# Estimates from a network trained on simulations for known or invented materials

We ran ML-r²SCAN on Ca2NiPtO6 (C2/m) and found that its cohesion energy calculated with SO coupling is 4.85 eV per atom.

We ran ML-r²SCAN on cubic Ca3Ag (#221) and found that its intensity reflection coefficient at 550 nm is 75.9 %.

We ran ML-r2SCAN+rVV10 shifted to the HSE06 gap on CsPbBr2Cl (I4/mcm) and found that its long-wavelength refractive-index anisotropy is 0.078.

We ran ML-r2SCAN + SOC on monoclinic Sr8PtTi2O14 (#5) and found that its conduction-band spin splitting Δc is 0.2 meV.

We ran ML-r2SCAN + SOC on monoclinic KBC9N3F5 (#14) and found that its α (VB spin splitting) is 0.0000 eV Å.

We ran ML-r2SCAN+rVV10 on BeSeO4 (P-43n) and found that its estimated rate of change of the minimum vertical gap with the natural logarithm of volume is -1.81 eV.

When hexagonal Se3S3N2 (#194) is calculated with ML-r2SCANh, the density is 3.23 g cm⁻³.

We ran ML-r2SCAN+rVV10 on Fm-3m BaSe(100) covered by C2/m CuAl(001) and found that its shortest nearest-neighbour distance across the interface is 2.44 angstrom.

We ran ML-r²SCAN on hexagonal Zr4CuN2S (#187) and found that its density is 6.64 g cm⁻³.

We ran ML-r2SCAN+rVV10 on Pnma CuSbS2(001) covered by P3121 Te(10-10) and found that its shortest nearest-neighbour distance across the interface is 2.79 angstrom.

We ran ML-r²SCAN on amorphous Fe64B30Cr6 (remark: a learned potential made the glass) and found that its mean bond length is 2.417 angstrom.

We ran ML-r²SCAN on monoclinic Sr6Mo2N (#14) and found that its longitudinal wave velocity is 3.40 km s⁻¹.